ML estimates for possibly hypothetical materials (not simulated directly)

We ran ML-r²SCAN+rVV10 with HSE06 band edges on orthorhombic RuAs2 (101) covered by cubic HfN (100) (remark: this method failed a lab check) and found that its n-SBH is 0.65 eV. When a neutral vacancy on the O sublattice (V_O) in orthorhombic Lu2Mn6Zr2O6S7 (Amm2, no. 38) (O-rich chemical potentials) is calculated with ML-r2SCAN meta-GGA, the E_form is 5.88 eV. We ran ML-r²SCAN with hybrid band edges on an amorphous AlGaO3/MoS2 monolayer gate stack (remark: a learned potential made the glass; this method failed a lab check) and found that its conduction-edge offset (AlGaO3 minus MoS2) is 1.02 eV. We ran ML-r²SCAN+rVV10 on Cu (111) in contact with Si-terminated RuSi (111) (remark: this method failed a lab check) and found that its interfacial work of separation is 2.96 J/m2.